CaLa2Sn [P4/mmm]; ML-DFT (r2SCAN); plasma frequency 3.27 eV
Zr3Ir2Cu [No. 65]; ML-DFT (r2SCAN); plasma frequency 4.36 eV
Mg6Ir5In [Cmmm]; ML-DFT (r2SCAN); plasma frequency 4.77 eV
RhCuZnGa [No. 83]; ML-DFT (r2SCAN); plasma frequency 6.10 eV
Ca2PdCuSb2 [No. 187]; ML-DFT (r2SCAN); plasma frequency 3.62 eV
YCuZn3 [No. 194]; ML-DFT (r2SCAN); plasma frequency 4.72 eV
SrCoCuAl5 [Imm2]; ML-DFT (r2SCAN); plasma frequency 4.52 eV
YCo2Re3As9 [No. 62]; ML-DFT (r2SCAN); plasma frequency 1.63 eV
La3ZnN [No. 65]; ML-r2SCAN+rVV10; plasma frequency 2.72 eV
Cr3Pt4 [No. 71]; ML-DFT (r2SCAN); plasma frequency 3.15 eV
Rh5Cu [P4/mmm]; ML-DFT (r2SCAN); plasma frequency 6.79 eV
HoIr2P2 [P-3m1]; ML-DFT (r2SCAN); plasma frequency 4.79 eV
Ti3MoGa4 [No. 139]; ML-DFT (r2SCAN); plasma frequency 3.74 eV
YMgZn [No. 189]; ML-DFT (r2SCAN); plasma frequency 3.50 eV
CaInNi3Pd3 [Pmmn]; ML-DFT (r2SCAN); plasma frequency 3.51 eV
NaTiNbSe4 [No. 8]; ML-DFT (r2SCAN); plasma frequency 1.59 eV
Mn3RuGaSb5 [No. 160]; ML-r2SCAN+rVV10; plasma frequency 3.20 eV
La4In2AuY [No. 166]; ML-DFT (r2SCAN); plasma frequency 2.46 eV
ErZnAu [Pnma]; ML-DFT (r2SCAN); plasma frequency 4.14 eV
Ti3GaN [No. 63]; ML-DFT (r2SCAN); plasma frequency 3.68 eV
La4Mg5Ga4Sn6Sb [No. 134]; ML-DFT (r2SCAN); plasma frequency 4.07 eV
TiCoPt4Al2 [No. 139]; ML-DFT (r2SCAN); plasma frequency 3.70 eV
Sr4Ni9Pt3Au4 [No. 63]; ML-DFT (r2SCAN); plasma frequency 2.55 eV
NiPt7Cu4 [P-3m1]; ML-DFT (r2SCAN); plasma frequency 6.47 eV